Estimated by a model fitted to DFT

Te on O's site next to interstitial O in HfO2 in Pca21 was studied in ML-estimated HSE06 (remark: shallow levels aren't counted), where its trap level E_t − E_v (6+/4+) equals 0.42 eV.
Oᵢ-Mg_Si in α-quartz SiO₂ in P3₂21, no. 154 was studied in estimated HSE06 (remark: shallow levels aren't counted), where its trap level E_t − E_v (+/0) equals 1.37 eV.
Within ML-HSE06, Al on Si's site next to In on C's site in 4H-SiC in P63mc (remark: shallow levels aren't counted) is found to have a trap level E_t − E_v (-/2-) of 2.51 eV.
Within ML-predicted HSE06, V_Al-V_Al in alpha-Al₂O₃ (remark: shallow levels aren't counted) is found to have a trap level E_t − E_v (2+/+) of 0.79 eV.
Within ML-HSE06, Oᵢ-Zr_O in ordered Hf₀.₅Zr₀.₅O₂ in Pc, no. 7 (an ordered alloy) (remark: shallow levels aren't counted) is found to have a trap level E_t − E_v (4+/2+) of 2.65 eV.